# Learned estimates of DFT results for known or invented materials (not calculations)

[ML-r²SCAN+rVV10] MoO2F (space group P4/mbm): abs(P(EF)) = 0.9 %
[ML-r²SCAN+U] AlCrAuO6 (space group P42nm): magnetic transition temperature from mean-field theory (MFT) = 36 K
[ML-r²SCAN+rVV10] NaI(110) [Fm-3m] deposited on MgAg(110) [Pm-3m]: smallest cross-interface atomic separation = 2.91 Å
[ML-r²SCAN+rVV10 and r²SCAN] Be3TeSeBr2 (space group P3): absolute value of the hydrostatic piezoelectric charge coefficient = 1.41 pC/N
[ML-HSE] Al2V3Cl3O6F6 (space group P21/c): predicted smallest direct gap = 3.06 eV
[ML-r²SCAN] Ni3PdGe4 (space group P21/m): A^U = 1.13
[ML-r²SCAN] Ba6SbAsP2O16 (space group Cc), neutral O vacancy: total magnetic moment difference (cell with one vacancy minus perfect cell) = 0.000 Bohr magnetons
[ML-r²SCAN shifted to the HSE06 gap] Ba3Ca3Cr2N8 (space group Pmn21): predicted onset–gap separation (E_onset − E_gap) = 0.125 eV
[ML-r²SCAN] Zr3NbCu12 (space group P4mm): ε2 at 1 eV excluding the intraband (Drude) term = 36.0
[ML-r²SCAN+U] K2Nb6VCl18 (space group R-3), (01-12) surface: predicted surface band gap = 0.89 eV
[ML-r²SCAN] Ba4In12Pt5Rh3 (space group R-3m): formation energy with SOC = -0.63 eV/atom
[ML-r²SCAN] SrPt2Ge2 (space group P4/nmm): ωp,min = 2.50 eV
[ML-r²SCAN+rVV10] HfH4CsN3 (space group I4/m): ΘD = 244 K
[ML-r²SCAN] Hf6AuBe (space group Pm-3): ε2 at 0.5 eV excluding the intraband (Drude) term = 74
[ML-r²SCAN] KAuZrS3 (space group Cmcm), at 300 K: phononic thermal diffusivity = 0.91 mm²/s
[ML-r²SCAN] Li4SnP10 (space group R3m): maximum e31,f of a clamped film = 0.289 C/m²